Surrogate-model predictions for known or invented materials (not first-principles results):

Compound  Theory  Remark  Result
AlP0.4375As0.5625/Sn0.0625Si0.9375 heterostructure, pseudomorphic on Ge(110)  ML-HSE06 + spin-orbit coupling  this method failed a lab check  barrier height for electrons going from AlAs0.5625P0.4375 to Si0.9375Sn0.0625 -0.24 eV
In0.6875Al0.3125As0.375Sb0.625/Mg0.75Zn0.25Te heterostructure, pseudomorphic on CdTe(110)  ML-HSE06 + spin-orbit coupling  this method failed a lab check  barrier height for electrons going from In0.6875Al0.3125As0.375Sb0.625 to Zn0.25Mg0.75Te 1.24 eV
InP/In0.6875Al0.125Ga0.1875As on Si0.5Ge0.5(001)  ML-HSE06 + spin-orbit coupling  this method failed a lab check  barrier height for electrons going from InP to In0.6875Al0.125Ga0.1875As -0.20 eV
In0.3125Ga0.6875Sb/AlAs0.25Sb0.75 on Al0.1875Ga0.8125P(001)  ML-HSE06 + spin-orbit coupling  this method failed a lab check  barrier height for electrons going from In0.3125Ga0.6875Sb to AlAs0.25Sb0.75 -0.07 eV
In0.3125Ga0.6875As0.75Sb0.25/GaP heterostructure, pseudomorphic on AlP(001)  ML-HSE06 + spin-orbit coupling  this method failed a lab check  barrier height for electrons going from In0.3125Ga0.6875As0.75Sb0.25 to GaP 0.42 eV
Sn0.0625Si0.9375/Mg0.9375Zn0.0625S heterostructure, pseudomorphic on Si(001)  ML-HSE06 + spin-orbit coupling  this method failed a lab check  barrier height for electrons going from Si0.9375Sn0.0625 to Zn0.0625Mg0.9375S 0.54 eV
Ti/In0.3125Al0.6875P on Si0.59Ge0.41(001)  ML-HSE06 + spin-orbit coupling  this method failed a lab check  barrier height for electrons going from Ti to In0.3125Al0.6875P -0.09 eV
GaSb/GaSb0.0625P0.9375 heterostructure, pseudomorphic on GaSb(001)  ML-HSE06 + spin-orbit coupling  this method failed a lab check  barrier height for electrons going from GaSb to GaP0.9375Sb0.0625 -0.58 eV
Zn0.1875Cd0.8125Se/In0.625Al0.375P on Zn0.125Cd0.875Se(001)  ML-HSE06 + spin-orbit coupling  this method failed a lab check  barrier height for electrons going from Zn0.1875Cd0.8125Se to In0.625Al0.375P 0.67 eV
Ge0.84375Si0.15625/Ge0.5Si0.5 heterostructure, pseudomorphic on Si0.75Ge0.25(110)  ML-HSE06 + spin-orbit coupling  this method failed a lab check  barrier height for electrons going from Si0.15625Ge0.84375 to Si0.5Ge0.5 -0.07 eV
Cd0.3125Hg0.6875Te/InSb heterostructure, pseudomorphic on CdTe(001)  ML-HSE06 + spin-orbit coupling  this method failed a lab check  barrier height for electrons going from Hg0.6875Cd0.3125Te to InSb 0.29 eV
CdTe0.0625Se0.9375/Al0.9375In0.0625Sb heterostructure, pseudomorphic on AlP0.1Sb0.9(110)  ML-HSE06 + spin-orbit coupling  this method failed a lab check  barrier height for electrons going from CdSe0.9375Te0.0625 to In0.0625Al0.9375Sb 1.20 eV
Hg0.1875Cd0.8125S0.0625Te0.9375/Hg0.625Zn0.3125Cd0.0625Te heterostructure, pseudomorphic on Hg0.1875Mg0.8125Te(001)  ML-HSE06 + spin-orbit coupling  this method failed a lab check  barrier height for electrons going from Hg0.1875Cd0.8125S0.0625Te0.9375 to Hg0.625Zn0.3125Cd0.0625Te -0.30 eV
ZnTe/InP0.3125As0.6875 heterostructure, pseudomorphic on GaSb(001)  ML-HSE06 + spin-orbit coupling  this method failed a lab check  barrier height for electrons going from ZnTe to InAs0.6875P0.3125 -1.43 eV
Zn0.25Cd0.5Mg0.25Te/Zn0.0625Cd0.5625Mg0.375Te heterostructure, pseudomorphic on MgS0.1875Te0.8125(001)  ML-HSE06 + spin-orbit coupling  this method failed a lab check  barrier height for electrons going from Zn0.25Cd0.5Mg0.25Te to Zn0.0625Cd0.5625Mg0.375Te 0.03 eV
Ga0.875Al0.125N/ZnO heterostructure, pseudomorphic on AlN(0001)  ML-HSE06 + spin-orbit coupling  this method failed a lab check  barrier height for electrons going from Al0.125Ga0.875N to ZnO -0.60 eV
AlSb0.5625As0.4375/Al0.9375In0.0625Sb heterostructure, pseudomorphic on InP(001)  ML-HSE06 + spin-orbit coupling  this method failed a lab check  barrier height for electrons going from AlAs0.4375Sb0.5625 to In0.0625Al0.9375Sb -0.04 eV
Al0.1875In0.8125As/Al0.5625Ga0.4375As0.4375Sb0.5625 heterostructure, pseudomorphic on GaSb(001)  ML-HSE06 + spin-orbit coupling  this method failed a lab check  barrier height for electrons going from In0.8125Al0.1875As to Al0.5625Ga0.4375As0.4375Sb0.5625 0.83 eV
Ga0.5In0.5As/GaSb0.375As0.625 heterostructure, pseudomorphic on InP(001)  ML-HSE06 + spin-orbit coupling  this method failed a lab check  barrier height for electrons going from In0.5Ga0.5As to GaAs0.625Sb0.375 0.34 eV
In0.5Ga0.5As/In0.4375Al0.5625As on InAs(001)  ML-HSE06 + spin-orbit coupling  this method failed a lab check  barrier height for electrons going from In0.5Ga0.5As to In0.4375Al0.5625As 0.61 eV
AlSb0.5625As0.4375/In0.3125Al0.6875As0.9375Sb0.0625 heterostructure, pseudomorphic on GaAs(001)  ML-HSE06 + spin-orbit coupling  this method failed a lab check  barrier height for electrons going from AlAs0.4375Sb0.5625 to In0.3125Al0.6875As0.9375Sb0.0625 0.15 eV
Ga0.5In0.5As/In0.0625Al0.3125Ga0.625As0.125Sb0.875 heterostructure, pseudomorphic on InAs(001)  ML-HSE06 + spin-orbit coupling  this method failed a lab check  barrier height for electrons going from In0.5Ga0.5As to In0.0625Al0.3125Ga0.625As0.125Sb0.875 0.96 eV
In0.5Al0.5As0.625Sb0.375/InP0.9375As0.0625 heterostructure, pseudomorphic on GaSb(001)  ML-HSE06 + spin-orbit coupling  this method failed a lab check  barrier height for electrons going from In0.5Al0.5As0.625Sb0.375 to InAs0.0625P0.9375 -0.35 eV
CdTe/Hg0.3125Cd0.6875S0.0625Te0.9375 heterostructure, pseudomorphic on CdTe(001)  ML-HSE06 + spin-orbit coupling  this method failed a lab check  barrier height for electrons going from CdTe to Hg0.3125Cd0.6875S0.0625Te0.9375 -0.48 eV
GaSb/In0.1875Ga0.8125As0.875P0.125 heterostructure, pseudomorphic on GaSb(110)  ML-HSE06 + spin-orbit coupling  this method failed a lab check  barrier height for electrons going from GaSb to In0.1875Ga0.8125As0.875P0.125 -0.99 eV
Ge0.15625Si0.84375/Ge0.875Si0.125 heterostructure, pseudomorphic on GaAs(001)  ML-HSE06 + spin-orbit coupling  this method failed a lab check  barrier height for electrons going from Si0.84375Ge0.15625 to Si0.125Ge0.875 0.62 eV
In0.5Al0.3125Ga0.1875As/In0.875Al0.125P on InP(110)  ML-HSE06 + spin-orbit coupling  this method failed a lab check  barrier height for electrons going from In0.5Al0.3125Ga0.1875As to In0.875Al0.125P 0.11 eV
In0.375Al0.1875Ga0.4375As/Al0.5625In0.4375As heterostructure, pseudomorphic on GaAs(001)  ML-HSE06 + spin-orbit coupling  this method failed a lab check  barrier height for electrons going from In0.375Al0.1875Ga0.4375As to In0.4375Al0.5625As 0.30 eV
In0.3125Al0.6875P/Sn on GaAs(110)  ML-HSE06 + spin-orbit coupling  this method failed a lab check  barrier height for electrons going from In0.3125Al0.6875P to Sn -0.24 eV
Al0.3125In0.6875P/Zn0.5625Hg0.4375S heterostructure, pseudomorphic on ZnSe(001)  ML-HSE06 + spin-orbit coupling  this method failed a lab check  barrier height for electrons going from In0.6875Al0.3125P to Hg0.4375Zn0.5625S -0.92 eV
AlAs0.0625Sb0.9375/InAs0.25P0.375Sb0.375 on GaSb(001)  ML-HSE06 + spin-orbit coupling  this method failed a lab check  barrier height for electrons going from AlAs0.0625Sb0.9375 to InAs0.25P0.375Sb0.375 -1.09 eV
GaAs/In0.25Al0.125Ga0.625As on AlAs0.875P0.125(001)  ML-HSE06 + spin-orbit coupling  this method failed a lab check  barrier height for electrons going from GaAs to In0.25Al0.125Ga0.625As -0.11 eV